Ga on Ge's site in La2MgGeO6 (space group R-3) (in the growth that favours it most) was studied in ML-r²SCAN with HSE06 band edges (remark: further charges may be stable), where its E_form (EF at midgap) equals -0.98 eV.

S vacancy in La2TeS2 (space group I-42d) (in the growth that favours it most) was studied in ML-r²SCAN+rVV10 with HSE06 band edges (remark: further charges may be stable), where its E_form (EF at midgap) equals -0.30 eV.

Within ML-r²SCAN with HSE06 band edges, a Ge_As center in gallium arsenide (space group F4̄3m) (at the allowed chemical potentials that minimize its formation energy) (remark: further charges may be stable) is found to have an E_form (EF at midgap) of 0.13 eV.

Within ML-r²SCAN+rVV10 with HSE06 band edges, Bi on Sn's site in Cd2SnSiAs4 (space group I-4) (in the growth that favours it most) (remark: further charges may be stable) is found to have an E_form (EF at midgap) of 1.01 eV.

Within an ML model of the study of a defect (r²SCAN+rVV10, against HSE06's band edges), Ru on Ge's site in GeSi4 (space group I41/a) (remark: further charges may be stable) is found to have an E_f(defect) at EF = (EV + EC)/2 for the most favorable chemical potentials of 2.73 eV.

Within ML-r²SCAN with HSE06 band edges, a Cl_S center in ordered MgSe₀.₅S₀.₅ (space group P3m1) (at the allowed chemical potentials that minimize its formation energy) (remark: further charges may be stable) is found to have an E_form (EF at midgap) of -0.34 eV.

A Hᵢ center in Hg₂CdZnS₄ (space group I4̄2m) (at the allowed chemical potentials that minimize its formation energy) was studied in ML-r²SCAN with HSE06 band edges (remark: further charges may be stable), where its E_form (EF at midgap) equals 0.73 eV.

Within ML-r²SCAN with HSE06 band edges, a Uᵢ center in Y₂U₄O₁₅ (space group P2₁/c) (at the allowed chemical potentials that minimize its formation energy) (remark: further charges may be stable) is found to have an E_form (EF at midgap) of 1.57 eV.

Within ML-r²SCAN+rVV10 with HSE06 band edges, a Ba_Sr center in ordered Sr₀.₅Ba₀.₅Te (space group P4/nmm) (at the allowed chemical potentials that minimize its formation energy) (remark: further charges may be stable) is found to have an E_form (EF at midgap) of 0.12 eV.

A Mn_Ta center in Mg₂TaN₃ (space group C2/m) (at the allowed chemical potentials that minimize its formation energy) was studied in ML-r²SCAN with HSE06 band edges (remark: further charges may be stable), where its E_form (EF at midgap) equals 0.77 eV.

Interstitial Be in Sc3IrO6 (space group R-3) was studied in an ML model of the study of a defect (r²SCAN, against HSE06's band edges) (remark: further charges may be stable), where its E_f(defect) at EF = (EV + EC)/2 for the most favorable chemical potentials equals 4.18 eV.

Within ML-r²SCAN with HSE06 band edges, interstitial Ba in BaGe2O4 (space group Pnma) (in the growth that favours it most) (remark: further charges may be stable) is found to have an E_form (EF at midgap) of 3.85 eV.

A Li_Zn center in zinc germanium phosphide (space group I4̄2d) (at the allowed chemical potentials that minimize its formation energy) was studied in ML-r²SCAN with HSE06 band edges (remark: further charges may be stable), where its E_form (EF at midgap) equals 0.30 eV.

A N_C center in C₂₂H₁₇N (space group C2) (at the allowed chemical potentials that minimize its formation energy) was studied in ML-r²SCAN+rVV10 with HSE06 band edges (remark: further charges may be stable), where its E_form (EF at midgap) equals 1.25 eV.

Within ML-r²SCAN with HSE06 band edges, a B_Si center in silicon (space group Cmcm) (at the allowed chemical potentials that minimize its formation energy) (remark: further charges may be stable) is found to have an E_form (EF at midgap) of 0.65 eV.

Within ML-r²SCAN+rVV10 with HSE06 band edges, a Hᵢ center in ordered Mg₀.₇₅Zn₀.₂₅Se (space group P4̄3m) (at the allowed chemical potentials that minimize its formation energy) (remark: further charges may be stable) is found to have an E_form (EF at midgap) of 1.90 eV.

A S_Mg center in magnesium indium oxide (space group Pnma) (at the allowed chemical potentials that minimize its formation energy) was studied in ML-r²SCAN with HSE06 band edges (remark: further charges may be stable), where its E_form (EF at midgap) equals 0.84 eV.

Interstitial H in ThCl4 (space group I41/amd) (in the growth that favours it most) was studied in ML-r²SCAN+rVV10 with HSE06 band edges (remark: further charges may be stable), where its E_form (EF at midgap) equals 1.71 eV.

An Ir_Ca center in Ca₂LaNbO₆ (space group Pc) (at the allowed chemical potentials that minimize its formation energy) was studied in ML-r²SCAN with HSE06 band edges (remark: further charges may be stable), where its E_form (EF at midgap) equals 1.23 eV.

A v_O center in KGeNbO₅ (space group Pna2₁) (at the allowed chemical potentials that minimize its formation energy) was studied in ML-r²SCAN with HSE06 band edges (remark: further charges may be stable), where its E_form (EF at midgap) equals -0.28 eV.

Ni on Ca's site in CaSeO4 (space group P21/c) (in the growth that favours it most) was studied in ML-r²SCAN with HSE06 band edges (remark: further charges may be stable), where its E_form (EF at midgap) equals 0.92 eV.

A v_Te center in Li₂BaSiTe₄ (space group I4̄2m) (at the allowed chemical potentials that minimize its formation energy) was studied in ML-r²SCAN+rVV10 with HSE06 band edges (remark: further charges may be stable), where its E_form (EF at midgap) equals 1.81 eV.

A Sc_Lu center in TlLuTe₂ (space group R3̄m) (at the allowed chemical potentials that minimize its formation energy) was studied in ML-r²SCAN+rVV10 with HSE06 band edges (remark: further charges may be stable), where its E_form (EF at midgap) equals -0.18 eV.

Within ML-r²SCAN with HSE06 band edges, Br on Tm's site in TmWO4Br (space group P-1) (in the growth that favours it most) (remark: further charges may be stable) is found to have an E_form (EF at midgap) of 3.54 eV.

Within an ML model of the study of a defect (r²SCAN, against HSE06's band edges), a Brᵢ center in ordered Ba₀.₅Sr₀.₅O (space group R3̄m) (remark: further charges may be stable) is found to have an E_f(defect) at EF = (EV + EC)/2 for the most favorable chemical potentials of 4.65 eV.

Within ML-r²SCAN with HSE06 band edges, B on Si's site in ZnSiN2 (space group Pna21) (in the growth that favours it most) (remark: further charges may be stable) is found to have an E_form (EF at midgap) of 1.97 eV.

A Hᵢ center in antifluorite dimagnesium carbide was studied in an ML model of the study of a defect (r²SCAN, against HSE06's band edges) (remark: further charges may be stable), where its E_f(defect) at EF = (EV + EC)/2 for the most favorable chemical potentials equals 0.70 eV.

A Ba_Ca center in BaCa₂P₂ (space group P3̄m1) (at the allowed chemical potentials that minimize its formation energy) was studied in ML-r²SCAN+rVV10 with HSE06 band edges (remark: further charges may be stable), where its E_form (EF at midgap) equals 0.66 eV.

Cl on O's site in BaY2O4 (space group Pnma) (in the growth that favours it most) was studied in ML-r²SCAN with HSE06 band edges (remark: further charges may be stable), where its E_form (EF at midgap) equals 0.67 eV.

Within ML-r²SCAN+rVV10 with HSE06 band edges, a Hᵢ center in Bi₂MgSe₄ (space group R3̄m) (at the allowed chemical potentials that minimize its formation energy) (remark: further charges may be stable) is found to have an E_form (EF at midgap) of 1.42 eV.

A Na_Li center in lithium cyanamide (space group I4/mmm) (at the allowed chemical potentials that minimize its formation energy) was studied in ML-r²SCAN with HSE06 band edges (remark: further charges may be stable), where its E_form (EF at midgap) equals 0.56 eV.

Within ML-r²SCAN with HSE06 band edges, a Mgᵢ center in Mg₂BeSiAsN₅ (space group P3) (at the allowed chemical potentials that minimize its formation energy) (remark: further charges may be stable) is found to have an E_form (EF at midgap) of 4.31 eV.